Values estimated by a neural network (not calculations):

Calculations on PdMg₄Cu (space group P6̄2m, hexagonal) with ML-r²SCAN yield an electrical resistivity at 300 K of 6.8 μΩ cm.

Calculations on Ir₅Rh₄Ni (space group P4/mmm, tetragonal) with ML-r²SCAN yield a bare plasma frequency ω_pl of 7.17 eV.

With ML-r2SCAN with HSE06's shift, we obtain for amorphous 57.5P₂O₅-33.3SiO₂-9.2Y₂O₃ (mol%) (remark: a learned potential made the glass; this method failed a lab check) an estimated Tauc bandgap E_g of 7.23 eV.

Calculations on amorphous 69.3SiO₂-30.7B₂O₃ (mol%) with ML-r2SCAN+rVV10 (remark: a learned potential made the glass) yield a Young's modulus of 40.6 GPa.

With ML-r²SCAN, we obtain for amorphous Si₀.₈₉Ti₀.₁₁O₁.₃₈₁N₀.₄₁₃ (remark: a learned potential made the glass) an E_form of -2.42 eV atom⁻¹.

With ML-r2SCAN+rVV10 with HSE06 band edges, we obtain for an Au(001)/ZnGa₂O₄(001) stack an n-type Schottky barrier of 1.55 eV.

Calculations on Ba₃Li₄Ti₃Ag₂S₁₂ (space group Cmcm, orthorhombic) with ML-r2SCAN+rVV10 yield a hole effective mass of 1.12 m₀.

With ML-r²SCAN, we obtain for Na₂HgSnS₄ (space group I4̄, tetragonal) a modulus of elasticity in shear of 7.7 GPa.